Output of a DFT surrogate (not first-principles results):

| compound | method | remark | work of separation [J/m²] |
|---|---|---|---|
| cubic ZrIr3(100)/tetragonal MgAs4(100) junction | ML-r2SCAN+rVV10 | this method failed a lab check | 2.8 |